Estimates from a network trained on simulations for known or invented materials (not simulated directly):

At the ML-r²SCAN+rVV10 level, Si3Ge(112) [diamond structure (110)] on top of GeS(100) (remark: this method failed a lab check) shows an ideal work of separation (W_sep) of 0.90 J/m2.